A fitted model's guesses for possibly hypothetical materials (not calculations)

a Ca₂Pd₂Zn(201̄) slab (C2/c) was studied in ML-r2SCAN meta-GGA, where its surface energy equals 0.91 J/m².
Within ML-r2SCAN meta-GGA, a C₅H₁₄AsNO₄(100) slab (P2₁) is found to have a surface energy of 0.11 J/m².